Surrogate-model predictions for materials that may not exist (not simulated directly)

Task: estimate the ML-r2SCAN result for La3Mn3Si7Pd12Pt9 in I-4m2.
Answer: absorptive part of the interband relative permittivity at 2 eV 20

Task: estimate the ML-r2SCAN result for Pt$_2$CsSi$_2$ in Fmmm, #69.
Answer: absorptive part of the interband relative permittivity at 2 eV 8

Q: What does ML-r2SCAN give for Ta$_3$La$_3$Si$_2$Ge in P6/mmm, #191?
A: The absorptive part of the interband relative permittivity at 2 eV is 21.

Q: What does ML-r2SCAN give for AgPdSc$_2$ in P2$_1$/m, #11?
A: The absorptive part of the interband relative permittivity at 2 eV is 11.